Estimated by a model fitted to DFT

crystal	method	remark	work of separation [J m⁻²]
rhombohedral RbIO₃(112̄0) on a rhombohedral NaRhO₂(101̄4) substrate	ML-r2SCAN+rVV10	-	0.99
orthorhombic Cd₂GeAs₄(001) on a cubic Ca₂Ta₂O₇(100) substrate	ML-r2SCAN+rVV10	-	0.82
C2/c LaNbO4(110) on Pmc21 AlGaN2(010) [wurtzite (10-10)]	ML-r2SCAN+rVV10	-	1.32
P42/mnm IrO2(101) on Pnma NiGe(001)	ML-r2SCAN+rVV10	-	2.05
Ni(111) on Al-ended AlB2(0001) (aluminium diboride structure)	ML-r2SCAN+rVV10	this method has passed no lab check, and failed one on pairs that react	4.76
P6/mmm BaAg5(10-10) on I4/mmm Ba2ZrO4(110)	ML-r2SCAN+rVV10	this method failed a lab check: work of separation	0.89
Sr(001) on Si3N4(0001) (α-silicon nitride structure)	ML-r2SCAN+rVV10	this method failed its lab check	1.82
cubic NiMnSb(111) on a hexagonal YSi₂(112̄0) substrate	ML-r2SCAN+rVV10	-	2.83
W(110) [Im3̄m] on an orthorhombic YCuS₂(001) substrate	ML-r2SCAN+rVV10	this method failed a lab check: work of separation	1.73
hexagonal CaAgAs(101̄0) on a rhombohedral CuGaO₂(011̄2) substrate	ML-r2SCAN+rVV10	-	1.01
tetragonal NbIr(110) on a monoclinic Cu₆Sn₅(001) substrate	ML-r2SCAN+rVV10	-	3.26
P6/mmm YB2(10-11) on Immm V3B4(001)	ML-r2SCAN+rVV10	-	3.83